Compound  Space group  Theory  Shear modulus [GPa]
trigonal F₆GaLiSi  P312, #149  ML-DFT (r2SCAN)  10.7
orthorhombic Mg₂Se₃Sr  Immm, #71  ML-DFT (r2SCAN)  29.5
monoclinic Cs₄Mn₂O₇Rb₂  P2₁/c, #14  ML-DFT (r2SCAN)  12.2
Ca3RhO  Imm2  ML-r2SCAN+rVV10  29.0
tetragonal Al₄CaY₅  P4/mmm, #123  ML-DFT (r2SCAN)  31.7
monoclinic Ba₃Nb₃₂O₅₆V  Pm, #6  ML-DFT (r2SCAN)  80
AgSn2Sb3  Cc  ML-DFT (r2SCAN)  19.0
monoclinic O₂₄P₄Pb₄Sc₂V₅  P2₁/c, #14  ML-r2SCAN+U+rVV10  48.1
tetragonal ordered YS₀.₂Te₀.₈  I4/mmm, #139  ML-r2SCAN+rVV10  31.2
monoclinic Ba₂O₄Zr  P2₁/c, #14  ML-hybrid DFT (HSE06)  29.3
orthorhombic AlCaLuO₄  Pnma, #62  ML-DFT (r2SCAN)  72
Sr3CaOsO6  R-3c  ML-DFT (r2SCAN)  60